At the ML-r2SCAN+rVV10 with HSE06 band edges level, Nd2O2Te(101)/Ag2SeO4(011) (remark: 4f levels left out) shows a valence band lineup (Nd2O2Te measured from Ag2SeO4) of 1.68 eV.
According to ML-r2SCAN+rVV10 with HSE06 band edges, KHgF3(100)/CsF(110) has a valence band lineup (KHgF3 measured from CsF) of 1.52 eV.
According to ML-r2SCAN+rVV10 with HSE06 band edges, F-43m SiGe(110) on P63/mmc BaAgSb(10-10) has a valence band lineup (SiGe measured from BaAgSb) of -0.48 eV.
According to ML-r2SCAN+rVV10 with HSE06 band edges, Na3Sb(10-10)/CuInS2(103) has a valence band lineup (Na3Sb measured from CuInS2) of 0.54 eV.
At the ML-r2SCAN+rVV10 with HSE06 band edges level, ZnTe(100)/AlGa3N4(010) [wurtzite (11-20)], lattice match 2 shows a valence band lineup (ZnTe measured from AlGa3N4) of 1.36 eV.
According to ML-r2SCAN+rVV10 with HSE06 band edges, Pnma YFeO3(100) on R-3m CaCN2(01-12) has a valence band lineup (YFeO3 measured from CaCN2) of -0.84 eV.
According to ML-r2SCAN+rVV10 with HSE06 band edges, Ca2ZnN2(001)/YOF(0001) has a valence band lineup (Ca2ZnN2 measured from YOF) of 5.06 eV.
According to ML-r2SCAN+rVV10 with HSE06 band edges, P-3m1 Ba3MgNb2O9(0001) on Pn-3m Cu2O(111) has a valence band lineup (Ba3MgNb2O9 measured from Cu2O) of -1.88 eV.
At the ML-r2SCAN+rVV10 with HSE06 band edges level, BaBr2(100)/monoclinic Ga2O3(100) shows a valence band lineup (BaBr2 measured from Ga2O3) of 0.41 eV.
At the ML-r2SCAN+rVV10 with HSE06 band edges level, P4/nmm NdOCl(001) on I4/mmm Nd2O2Te(101) (remark: 4f levels left out) shows a valence band lineup (NdOCl measured from Nd2O2Te) of -4.85 eV.
At the ML-r2SCAN+rVV10 with HSE06 band edges level, ZnSnF6(01-12)/ZnTiO3(0001) shows a valence band lineup (ZnSnF6 measured from ZnTiO3) of -4.59 eV.
At the ML-r2SCAN+rVV10 with HSE06 band edges level, C2/m Al2O3(100) on I-42d ZnGeAs2(110) shows a valence band lineup (Al2O3 measured from ZnGeAs2) of -2.66 eV.
At the ML-r2SCAN+rVV10 with HSE06 band edges level, HfS3(001)/HgCdO2(11-1) shows a valence band lineup (HfS3 measured from HgCdO2) of -0.67 eV.
According to ML-r2SCAN+rVV10 with HSE06 band edges, BeTe(110)/TlBr(110) has a valence band lineup (BeTe measured from TlBr) of 1.43 eV.
At the ML-r2SCAN+rVV10 with HSE06 band edges level, NaF(100)/SrCeN2(10-14) shows a valence band lineup (NaF measured from SrCeN2) of -5.44 eV.
At the ML-r2SCAN+rVV10 with HSE06 band edges level, SrGeTeO6(0001)/CdCl2(0001) shows a valence band lineup (SrGeTeO6 measured from CdCl2) of 2.93 eV.